Estimates for ideal, clean interfaces

Q: What does ML-estimated r2SCAN+rVV10 give for the cubic Pb(111)/cubic InAs(100) interface (remark: this method failed a lab check: work of separation)?
A: The work of interfacial separation is 0.78 J m-2.

Q: What does ML-estimated r2SCAN+rVV10 give for the cubic Ir(111)/cubic ScNi2(110) interface?
A: The work of interfacial separation is 4.97 J m-2.

Q: What does ML-estimated r2SCAN+rVV10 give for Fm-3m BaSe(100) on Pmc21 AlGaN2(010) [wurtzite (10-10)]?
A: The work of interfacial separation is 0.74 J m-2.

Task: estimate the ML-estimated r2SCAN+rVV10 result for the cubic Ta(100)/tetragonal CuPN2(101) interface (remark: this method failed a lab check: work of separation).
Answer: work of interfacial separation 3.95 J m-2

Q: What does ML-estimated r2SCAN+rVV10 give for the rhombohedral Pd20Te7(01-12)/rhombohedral Ni3S2(01-12) interface?
A: The work of interfacial separation is 2.12 J m-2.

Q: What does ML-estimated r2SCAN+rVV10 give for the orthorhombic FeAl3Si2(001)/cubic Nb3Te(100) interface?
A: The work of interfacial separation is 3.49 J m-2.

Task: estimate the ML-estimated r2SCAN+rVV10 result for Fm-3m PrH2(111) on I4/mcm Ta2Si(211).
Answer: work of interfacial separation 2.27 J m-2

Task: estimate the ML-estimated r2SCAN+rVV10 result for the rhombohedral Bi(0001)/hexagonal ScB2(10-11) interface.
Answer: work of interfacial separation 1.06 J m-2

Q: What does ML-estimated r2SCAN+rVV10 give for the tetragonal SrHCl(001)/hexagonal InGaO3(11-20) interface?
A: The work of interfacial separation is 0.81 J m-2.

Q: What does ML-estimated r2SCAN+rVV10 give for the tetragonal ZnGeAs2(100)/tetragonal BaCu2O2(001) interface?
A: The work of interfacial separation is 1.46 J m-2.

Q: What does ML-estimated r2SCAN+rVV10 give for the orthorhombic SrCaSi(100)/tetragonal Ca4Sb2O(001) interface?
A: The work of interfacial separation is 0.89 J m-2.

Q: What does ML-estimated r2SCAN+rVV10 give for P-62m Pd2Ge(10-10) on P-3m1 BaMg2Sb2(0001) (remark: this method failed a lab check: work of separation)?
A: The work of interfacial separation is 1.57 J m-2.

Q: What does ML-estimated r2SCAN+rVV10 give for the cubic CoAl(100)/hexagonal ScTe(10-11) interface?
A: The work of interfacial separation is 4.1 J m-2.

Task: estimate the ML-estimated r2SCAN+rVV10 result for Pmna PdP2O6(210) on Pnnm In4Se3(100).
Answer: work of interfacial separation 1.4 J m-2

Task: estimate the ML-estimated r2SCAN+rVV10 result for Ba(110) on WO3(001) (monoclinic tungsten trioxide structure) (remark: this method failed a lab check: a work of adhesion's change between two substrates).
Answer: work of separation (WoS) 2.57 J m-2

Task: estimate the ML-estimated r2SCAN+rVV10 result for the cubic LiTl(110)/hexagonal Hf5Ge3(10-10) interface.
Answer: work of interfacial separation 2.25 J m-2